Estimated by a model fitted to DFT

Cd (0001)/ZnO (10−10) / surrogate r²SCAN+rVV10 (remark: this method failed a lab check: a work of adhesion's change between two substrates) / work of separation 0.88 J/m²
trigonal MgCl2 (0001) with a trigonal SrMg2N2 (0001) overlayer / surrogate r²SCAN+rVV10 / work of separation 0.35 J/m²
tetragonal SnO2 (101) with a tetragonal YSi2 (103) overlayer / surrogate r²SCAN+rVV10 (remark: this method failed a lab check: work of separation) / work of separation 2.29 J/m²
Bi(0001) on TiSi2(001) (C54 structure) / surrogate r²SCAN+rVV10 (remark: this method has passed no lab check, and failed one on pairs that react) / work of separation 1.01 J/m²
P63/mmc Ru(0001) on Fm-3m Co2MnGa(110) / surrogate r²SCAN+rVV10 / work of separation 4.93 J/m²
Cd (0001)/V-terminated V3Si (001) / surrogate r²SCAN+rVV10 (remark: this method has passed no lab check, and failed one on pairs that react) / work of separation 2.25 J/m²
monoclinic MgWO4 (110) with a fcc Th (110) overlayer / surrogate r²SCAN+rVV10 (remark: this method failed a lab check: work of separation) / work of separation 2.83 J/m²
Ga (010)/WB (110) / surrogate r²SCAN+rVV10 (remark: this method has passed no lab check, and failed one on pairs that react) / work of separation 2.37 J/m²